Estimates from a network trained on simulations for possibly hypothetical materials (not calculations):

We ran ML-r²SCAN with hybrid band edges on amorphous Nb0.8Ta0.2O2.5 on Si (remark: a learned potential made the glass; this method failed a lab check) and found that its electron barrier is 0.21 eV.

We ran ML-r²SCAN+U on Cs3MgNi2F9 (P-3m1) and found that its mean electron mass is 23.0 m_e.